Properties predicted by machine learning for known or invented materials (not first-principles results)

Compound & Space group & Method & Vibrational contribution to the free energy at 298 K [meV per atom] \\
\hline
BeSiN$_2$ & I$\bar{4}$2d & ML-DFT-r2SCAN & 111 \\
BaNdZn$_3$GaO$_7$ & P6$_3$mc & ML-DFT-r2SCAN & 18 \\
erniggliite (Tl$_2$SnAs$_2$S$_6$) & - & ML-r²SCAN+rVV10 & -36 \\
LaN2C2 & P4/mbm & ML-DFT-r2SCAN & 66 \\
BaAl$_3$(PO$_4$)$_3$ & Imma & ML-r²SCAN+U & 77 \\
Sr3AgIn & Cmcm & ML-DFT-r2SCAN & -80 \\
SnGeB2P2S11 & P2/c & ML-r²SCAN+rVV10 & 16 \\
Sc3CrO & Cmcm & ML-DFT-r2SCAN & 4 \\
WMoSe3S & P-6m2 & ML-r²SCAN+rVV10 & 0 \\
strontium phosphide (SrP) & Pbca & ML-r²SCAN+rVV10 & -22 \\
AgIO$_3$ & P2$_1$2$_1$2$_1$ & ML-r²SCAN+rVV10 & 3 \\
zinc oxide (Zn$_5$O$_8$) & C2/m & ML-r²SCAN+U & 34 \\
rubidium titanium cadmium arsenide (RbTiCdAs$_2$) & Cmmm & ML-r²SCAN+rVV10 & -45 \\
Ag$_2$H$_{10}$C$_7$N$_4$O & Pm & ML-DFT-r2SCAN & 168 \\
Sc(SO$_3$)Br & Pbca & ML-r²SCAN+rVV10 & 34 \\
CoSi$_2$O$_5$ & Cmcm & ML-r²SCAN+U & 74 \\